- (12-1) BaHf₂O₄H₂ surface (P1, #1): ML-r2SCAN+rVV10 ionization potential 5.07 eV
- LaLu on amorphous Al2O3: ML-r²SCAN (remark: a learned potential made the glass) W_sep (unrelaxed) 3.66 J m-2
- LaOs₂ on top of ZnSe(001): ML-r²SCAN interfacial energy σ -1.46 J m-2
- PbS(111)/LaCuO₂(01-12) heterointerface: ML-r2SCAN+rVV10 with HSE06 band edges valence band offset Ev(PbS) − Ev(LaCuO₂) 1.55 eV
- YPSe3S (P-1), Mg on Se's site: ML-HSE06 (remark: further charges may be stable) (+/0) thermodynamic transition level above the valence band edge 1.20 eV
- Sc (Im-3m), dilute Ru solute: ML-r²SCAN heat of solution ΔH_sol from the pure element -0.73 eV
- junction between Zn₀.₃₇₅Mg₀.₆₂₅S and ZnSe (substrate: Ge(001)): ML-HSE06 + spin-orbit coupling (remark: this method failed a lab check) conduction band offset Ec(ZnSe) − Ec(Zn₀.₃₇₅Mg₀.₆₂₅S) -0.36 eV
- PrBa₂SbO₆ (R-3, #148): ML-r²SCAN ε(0) 22.6
- junction between Cd₀.₁₂₅Mg₀.₈₇₅S and ZnS₀.₆₈₇₅Se₀.₀₆₂₅Te₀.₂₅ (substrate: ZnSe(001)): ML-HSE06 + spin-orbit coupling (remark: this method failed a lab check) valence band offset Ev(Cd₀.₁₂₅Mg₀.₈₇₅S) − Ev(ZnS₀.₆₈₇₅Se₀.₀₆₂₅Te₀.₂₅) -1.67 eV
- Si2Ni2Sn32H26O15 (P21/c): ML-r2SCAN+rVV10 hole eff. mass 1.30 m_0
- In₂CdSiTe₄ (I-42m, #121): ML-r2SCAN+rVV10, quasi-harmonic to first order direction-averaged linear expansion coefficient αL(300 K) computed with the r2SCAN functional 15.9 10⁻⁶/K
- junction between In₀.₃₇₅Ga₀.₆₂₅As and ZnSe (substrate: Si(001)): ML-HSE06 + spin-orbit coupling (remark: this method failed a lab check) valence band offset Ev(In₀.₃₇₅Ga₀.₆₂₅As) − Ev(ZnSe) 1.09 eV
- Mn₂YCaSi₄ (Pm, #6): ML-r²SCAN plasma frequency 2.09 eV
- 1L GaTe in contact with NbS₂: ML-r2SCAN+rVV10 Wad (unrelaxed) 0.29 J m-2
- BiAuSc2O6 (Cm): ML-r2SCANh ε(0) 21.1
- Mo₁₄K₄N₂₁ (P321, #150): ML-PBEsol modulus of elasticity in shear 73 GPa
- Al₅C₃N(0001)/YScO₃(100) heterointerface: ML-r2SCAN+rVV10 with HSE06 band edges valence band offset Ev(Al₅C₃N) − Ev(YScO₃) 2.47 eV
- (01-12) Ca₄In₂Cu₂B₂Rh₃ surface (P-3m1, #164): ML-r²SCAN γ_surf 1.00 J m-2
- junction between β-Al₁.₂₅In₀.₅Ga₀.₂₅O₃ and β-Al₀.₅In₀.₂₅Ga₁.₂₅O₃ (substrate: β-Al₁.₂₅In₀.₂₅Ga₀.₅O₃(−201)): an ML model of a dielectric-dependent hybrid + spin-orbit coupling (remark: this method failed a lab check) conduction band offset Ec(β-Al₀.₅In₀.₂₅Ga₁.₂₅O₃) − Ec(β-Al₁.₂₅In₀.₅Ga₀.₂₅O₃) -0.33 eV
- Zn₂Y₂O (P4/mmm, #123): ML-r²SCAN plasma frequency 3.89 eV
- W(110) in contact with AlN(10−10): ML-r2SCAN+rVV10 (remark: this method failed a lab check) work of separation 3.06 J m-2
- amorphous SiN₀.₈₈₇ (mass density 2.463 g cm⁻³): ML-r²SCAN (remark: a learned potential made the glass) DC dielectric constant 9.8
- amorphous gallium yttrium titanium oxide (Y/(Ga+Y+Ti) = 0.29, Ti/(Ga+Y+Ti) = 0.04): ML-r²SCAN (remark: a learned potential made the glass) ΔEf -2.70 eV atom⁻¹
- (112) CrZnCa₂O₆ surface (I4/m, #87), from the bulk band edges: ML-r²SCAN ionization potential 6.47 eV